Surrogate-model predictions for known or invented materials (not calculations).

Task: estimate the ML-r2SCAN+rVV10 with HSE06 band edges result for I4/mmm Ca$_{4}$P$_{2}$O(001) covered by Pna2$_{1}$ ZnSiN$_{2}$(010).
Answer: VBO (ZnSiN$_{2}$ relative to Ca$_{4}$P$_{2}$O) -1.70 eV

Task: estimate the ML-r2SCAN+rVV10 with HSE06 band edges result for Pnma SrHfO3(010) on P-4m2 AlInP2(112) [zincblende (110)].
Answer: VBO (SrHfO$_{3}$ relative to AlInP$_{2}$) -2.43 eV

Q: What does ML-r2SCAN+rVV10 with HSE06 band edges give for Pm$\bar{3}$m BaSnO$_{3}$(100) covered by Pnnm RuSb$_{2}$(010)?
A: The VBO (RuSb$_{2}$ relative to BaSnO$_{3}$) is 2.16 eV.

Task: estimate the ML-r2SCAN+rVV10 with HSE06 band edges result for Fd-3m ZnAl2O4(110) on Ima2 Ba2In2O5(100).
Answer: VBO (ZnAl$_{2}$O$_{4}$ relative to Ba$_{2}$In$_{2}$O$_{5}$) -2.01 eV

Q: What does ML-r2SCAN+rVV10 with HSE06 band edges give for Pnma Sr$_{2}$Si(100) covered by F$\bar{4}$3m ZrCoBi(110)?
A: The VBO (ZrCoBi relative to Sr$_{2}$Si) is 0.01 eV.

Q: What does ML-r2SCAN+rVV10 with HSE06 band edges give for P2$_{1}$3 FeSi(110) covered by I$\bar{4}$2d CuGaS$_{2}$(110)?
A: The VBO (CuGaS$_{2}$ relative to FeSi) is -0.41 eV.

Q: What does ML-r2SCAN+rVV10 with HSE06 band edges give for I4/m Ba$_{2}$CaWO$_{6}$(001) covered by Pnma GdAlO$_{3}$(110), coincidence cell 2 (remark: 4f levels left out)?
A: The VBO (GdAlO$_{3}$ relative to Ba$_{2}$CaWO$_{6}$) is -0.17 eV.

Q: What does ML-r2SCAN+rVV10 with HSE06 band edges give for F$\bar{4}$3m CdSe(110) covered by R$\bar{3}$m NaHF$_{2}$(01$\bar{1}$2)?
A: The VBO (NaHF$_{2}$ relative to CdSe) is -4.60 eV.

Task: estimate the ML-r2SCAN+rVV10 with HSE06 band edges result for Cmce P(010) covered by Fm$\bar{3}$m RbF(100).
Answer: VBO (RbF relative to P) -3.06 eV

Task: estimate the ML-r2SCAN+rVV10 with HSE06 band edges result for C2/c Y$_{2}$GeO$_{5}$(20$\bar{1}$) covered by Fm$\bar{3}$m CoO(100).
Answer: VBO (CoO relative to Y$_{2}$GeO$_{5}$) 2.32 eV

Q: What does ML-r2SCAN+rVV10 with HSE06 band edges give for I4/mmm Bi2O2Te(112) on P-3m1 SnSe2(0001)?
A: The VBO (Bi$_{2}$O$_{2}$Te relative to SnSe$_{2}$) is 0.93 eV.

Task: estimate the ML-r2SCAN+rVV10 with HSE06 band edges result for R-3m Bi2Te3(0001) on P-3m1 Ho2O2Se(0001) (remark: 4f levels left out).
Answer: VBO (Bi$_{2}$Te$_{3}$ relative to Ho$_{2}$O$_{2}$Se) -0.55 eV

Q: What does ML-r2SCAN+rVV10 with HSE06 band edges give for Cc Cu2GeS3(010) on C2/m Ga4GeO8(20-1)?
A: The VBO (Cu$_{2}$GeS$_{3}$ relative to Ga$_{4}$GeO$_{8}$) is 3.63 eV.

Q: What does ML-r2SCAN+rVV10 with HSE06 band edges give for P4/nmm Ba2OTe(001) on R-3 CaPtF6(01-12)?
A: The VBO (Ba$_{2}$OTe relative to CaPtF$_{6}$) is 3.49 eV.

Task: estimate the ML-r2SCAN+rVV10 with HSE06 band edges result for F$\bar{4}$3m ZnS(100) covered by Fm$\bar{3}$m BaS(100).
Answer: VBO (BaS relative to ZnS) -0.32 eV

Task: estimate the ML-r2SCAN+rVV10 with HSE06 band edges result for F$\bar{4}$3m GaSb(110) covered by Pnma BaCu$_{2}$S$_{2}$(100).
Answer: VBO (BaCu$_{2}$S$_{2}$ relative to GaSb) -0.65 eV

Task: estimate the ML-r2SCAN+rVV10 with HSE06 band edges result for Fm-3m LiF(100) on P21/c La2Si2O7(011).
Answer: VBO (LiF relative to La$_{2}$Si$_{2}$O$_{7}$) -3.31 eV

Q: What does ML-r2SCAN+rVV10 with HSE06 band edges give for P6$_{3}$/mmc GaS(0001) covered by Fddd RuAl$_{2}$(001), coincidence cell 2?
A: The VBO (RuAl$_{2}$ relative to GaS) is 2.05 eV.

Q: What does ML-r2SCAN+rVV10 with HSE06 band edges give for I-42d SiO2(001) on I-42m Zr3GeO8(001)?
A: The VBO (SiO$_{2}$ relative to Zr$_{3}$GeO$_{8}$) is -0.91 eV.

Task: estimate the ML-r2SCAN+rVV10 with HSE06 band edges result for Fd-3m Si(110) on P-421m BaS3(100), fit 4.
Answer: VBO (Si relative to BaS$_{3}$) 0.88 eV

Q: What does ML-r2SCAN+rVV10 with HSE06 band edges give for P$\bar{3}$m1 CaZn$_{2}$P$_{2}$(10$\bar{1}$1) covered by P4/mmm K$_{2}$PdCl$_{4}$(100), coincidence cell 2?
A: The VBO (K$_{2}$PdCl$_{4}$ relative to CaZn$_{2}$P$_{2}$) is -2.68 eV.

Q: What does ML-r2SCAN+rVV10 with HSE06 band edges give for P4/nmm TmOI(001) covered by F$\bar{4}$3m InAs(110) (remark: 4f levels left out)?
A: The VBO (InAs relative to TmOI) is 1.70 eV.

Task: estimate the ML-r2SCAN+rVV10 with HSE06 band edges result for R$\bar{3}$m Sb$_{2}$Te$_{3}$(0001) covered by C2/m ZnV$_{2}$O$_{6}$(10$\bar{1}$).
Answer: VBO (ZnV$_{2}$O$_{6}$ relative to Sb$_{2}$Te$_{3}$) -3.24 eV

Task: estimate the ML-r2SCAN+rVV10 with HSE06 band edges result for R$\bar{3}$c Al$_{2}$O$_{3}$(0001) covered by R$\bar{3}$m CdCl$_{2}$(0001).
Answer: VBO (CdCl$_{2}$ relative to Al$_{2}$O$_{3}$) -1.82 eV

Task: estimate the ML-r2SCAN+rVV10 with HSE06 band edges result for Pnma SrHfO$_{3}$(001) covered by C2/m MgMoO$_{4}$(010).
Answer: VBO (MgMoO$_{4}$ relative to SrHfO$_{3}$) -0.85 eV

Task: estimate the ML-r2SCAN+rVV10 with HSE06 band edges result for Pnnm PtO$_{2}$(010) covered by P2$_{1}$/c LaVO$_{4}$(001).
Answer: VBO (LaVO$_{4}$ relative to PtO$_{2}$) -1.38 eV

Q: What does ML-r2SCAN+rVV10 with HSE06 band edges give for Fm$\bar{3}$m HfO$_{2}$(110) covered by Fm$\bar{3}$m CeO$_{2}$(110), coincidence cell 2?
A: The VBO (CeO$_{2}$ relative to HfO$_{2}$) is -0.63 eV.

Task: estimate the ML-r2SCAN+rVV10 with HSE06 band edges result for Fd$\bar{3}$m Si(100) covered by I4mm Pb$_{2}$ZrTiO$_{6}$(110) [perovskite (100)], coincidence cell 2.
Answer: VBO (Pb$_{2}$ZrTiO$_{6}$ relative to Si) -2.33 eV

Q: What does ML-r2SCAN+rVV10 with HSE06 band edges give for I4/mmm Ca$_{4}$Sb$_{2}$O(001) covered by P2$_{1}$2$_{1}$2$_{1}$ BaSiO$_{3}$(001)?
A: The VBO (BaSiO$_{3}$ relative to Ca$_{4}$Sb$_{2}$O) is -4.41 eV.

Task: estimate the ML-r2SCAN+rVV10 with HSE06 band edges result for F$\bar{4}$3m CdSe(110) covered by Pnma SrH$_{2}$(011).
Answer: VBO (SrH$_{2}$ relative to CdSe) -1.03 eV

Q: What does ML-r2SCAN+rVV10 with HSE06 band edges give for I23 Bi$_{12}$GeO$_{20}$(100) covered by P6$_{3}$/mmc MoS$_{2}$(0001)?
A: The VBO (MoS$_{2}$ relative to Bi$_{12}$GeO$_{20}$) is 0.66 eV.

Q: What does ML-r2SCAN+rVV10 with HSE06 band edges give for Cmc2$_{1}$ Si$_{2}$N$_{2}$O(110) covered by Pmc2$_{1}$ ScAlN$_{2}$(110) [wurtzite (10-10)]?
A: The VBO (ScAlN$_{2}$ relative to Si$_{2}$N$_{2}$O) is 0.93 eV.